amorphous Al–Ge–S (13 at.% Al, 9 at.% Ge and 78 at.% S) was studied in ML-r2SCAN+D3 (remark: a learned potential made the glass), where its formation energy E_f equals -0.32 eV/atom.

amorphous yttrium silicon tantalum oxynitride (Y0.43Si0.39Ta0.18O1.295N0.387) was studied in ML-r²SCAN (remark: a learned potential made the glass), where its formation energy E_f equals -2.84 eV/atom.

Within ML-r²SCAN, amorphous Sr44Mg41Ti8Si7 oxide (remark: a learned potential made the glass) is found to have a formation energy E_f of -2.98 eV/atom.

amorphous Al0.51Si0.23Y0.14Ti0.12Ox was studied in ML-r²SCAN (remark: a learned potential made the glass), where its formation energy E_f equals -3.18 eV/atom.

amorphous Si–As–Te–Se (23 at.% Si, 16 at.% As, 29 at.% Te and 32 at.% Se) was studied in ML-r2SCAN+D3 (remark: a learned potential made the glass), where its formation energy E_f equals -0.12 eV/atom.

amorphous Si0.41Sr0.39Ti0.2Ox was studied in ML-r²SCAN (remark: a learned potential made the glass), where its formation energy E_f equals -3.18 eV/atom.

amorphous lanthanum silicon oxynitride (La0.58Si0.42O1.223N0.325) was studied in ML-r²SCAN (remark: a learned potential made the glass), where its formation energy E_f equals -2.99 eV/atom.

Within ML-r²SCAN, amorphous silicon aluminum oxynitride (Si0.62Al0.38O1.061N0.499) (remark: a learned potential made the glass) is found to have a formation energy E_f of -2.30 eV/atom.